1. wurtzite-type BeO(10−10) covered by Ru(0001): ML-r2SCAN+rVV10 (remark: this method failed a lab check) work of separation 0.91 J/m^2
2. fluorite-type PbF2(110) covered by Pt(001): ML-r2SCAN+rVV10 (remark: this method failed a lab check) work of separation 0.74 J/m^2
3. Co-ended FeSi-type CoSi(111) covered by Pt(111): ML-r2SCAN+rVV10 (remark: this method failed a lab check) work of separation 3.95 J/m^2
4. Pd(001) on TaN-ended Ta2N(11−21) (ε-Fe2N structure): ML-r2SCAN+rVV10 (remark: this method failed a lab check) work of separation 4.62 J/m^2
5. Cu(111) on VC(001) (rock salt structure): ML-r2SCAN+rVV10 (remark: this method failed a lab check) work of separation 2.41 J/m^2
6. NiAl(110) on Nb2O5(110) (B-type pentoxide structure): ML-r2SCAN+rVV10 (remark: this method failed a lab check) work of separation 1.03 J/m^2
7. N-ended ε-Fe2N-type Ta2N(11−21) covered by Pd(001): ML-r2SCAN+rVV10 (remark: this method failed a lab check) work of separation 3.17 J/m^2
8. wurtzite-type BeO(11−20) covered by Au(001): ML-r2SCAN+rVV10 (remark: this method failed a lab check) work of separation 0.56 J/m^2
9. rock salt-type VC(110) covered by Pt3Sn(111): ML-r2SCAN+rVV10 (remark: this method failed a lab check) work of separation 3.61 J/m^2
10. Mg-ended cubic perovskite-type KMgF3(001) covered by Ba(110): ML-r2SCAN+rVV10 (remark: this method failed a lab check) work of separation 0.51 J/m^2
11. orthorhombic perovskite-type CaTiO3(001) covered by Mo(110): ML-r2SCAN+rVV10 (remark: this method failed a lab check) work of separation 1.95 J/m^2
12. Cr(110) on NbC(110) (rock salt structure): ML-r2SCAN+rVV10 (remark: this method failed a lab check) work of separation 4.51 J/m^2
13. matlockite-type BiOCl(001) covered by RuAl(110): ML-r2SCAN+rVV10 (remark: this method failed a lab check) work of separation 0.50 J/m^2
14. tugarinovite-type MoO2(010) covered by Al3Sc(111): ML-r2SCAN+rVV10 (remark: this method failed a lab check) work of separation 2.55 J/m^2
15. Fe2P-type Pd2Si(11−21) covered by Ga(010): ML-r2SCAN+rVV10 (remark: this method failed a lab check) work of separation 2.38 J/m^2
16. rutile-type MgF2(101) covered by Pd(111): ML-r2SCAN+rVV10 (remark: this method failed a lab check) work of separation 0.59 J/m^2